Surrogate-model predictions for possibly hypothetical materials

When Ba2Pd2Ag [Immm] is calculated with ML-r2SCAN, the absorptive part of the interband relative permittivity at 3 eV is 9.7.

We ran ML-r2SCAN on Ag₅Zr₄Ca [P4/mmm, tetragonal] and found that its negative of the ratio of the real to the imaginary part of the permittivity at 633 nm is 0.34.

We ran ML-r2SCAN on VNbS [P4/nmm] (remark: probably metallic, and in good metals electrons carry most of the heat) and found that its amorphous limit of the lattice thermal conductivity is 1.03 W/(m·K).

When Nb₈Ra₇BaO₂₄ [Pm, monoclinic] is calculated with ML-r2SCAN, the E_coh per atom is 6.35 eV/atom.

When Pd₃Zn₂ [I4/mmm, tetragonal] is calculated with ML-r2SCAN, the absorptive part of the interband relative permittivity at 5 eV is 5.70.

We ran ML-r2SCAN on TiSb [R3̄m, rhombohedral] and found that its E_coh per atom is 4.11 eV/atom.

When Mo₂CCl [R3̄m, rhombohedral] is calculated with ML-r2SCAN, the absorptive part of the interband relative permittivity at 1.5 eV is 17.3.

When amorphous Si72Co18C10 at 2.488 g/cm³ is calculated with ML-r²SCAN+rVV10 (remark: a learned potential made the glass; the potential biases the coordination), the mean coordination number (MCN) is 4.6.